ordered GeTe0.5S0.5 (P2_1/m), F dopant on a S site (F_{S}), in the growth that favours it most by ML-r²SCAN with HSE06 band edges (remark: further charges may be stable) => formation energy with Fermi level at valence band top (charge +1) 0.7 eV
Sc2Se3 (C2/m), Ce dopant on a Sc site (Ce_{Sc}), in the growth that favours it most by ML-r²SCAN with HSE06 band edges (remark: further charges may be stable) => formation energy with Fermi level at valence band top (charge +1) 0.1 eV
Hf2N2O (P6_3/mmc), Ru dopant on a N site (Ru_{N}), in the growth that favours it most by ML-r²SCAN with HSE06 band edges (remark: further charges may be stable) => formation energy with Fermi level at valence band top (charge +1) 3.0 eV
As2S3 (C2/m), Cl dopant on a S site (Cl_{S}), in the growth that favours it most by ML-r²SCAN+rVV10 with HSE06 band edges (remark: further charges may be stable) => formation energy with Fermi level at valence band top (charge +1) -0.3 eV
Ge3TeSe2 (P3m1), Ti dopant on a Te site (Ti_{Te}), in the growth that favours it most by ML-r²SCAN+rVV10 with HSE06 band edges (remark: further charges may be stable) => formation energy with Fermi level at valence band top (charge +1) 1.9 eV
ZrP2S6 (P4_2/m), Br dopant on a S site (Br_{S}), in the growth that favours it most by ML-r²SCAN with HSE06 band edges (remark: further charges may be stable) => formation energy with Fermi level at valence band top (charge +1) -0.1 eV
Ra4Sn3O10 (I4/mmm), N dopant on an O site (N_{O}), in the growth that favours it most by ML-r²SCAN with HSE06 band edges (remark: further charges may be stable) => formation energy with Fermi level at valence band top (charge +1) 1.7 eV
Li3Zn2SbO6 (C2/m), N dopant on an O site (N_{O}), in the growth that favours it most by ML-r²SCAN with HSE06 band edges (remark: further charges may be stable) => formation energy with Fermi level at valence band top (charge +1) 2.0 eV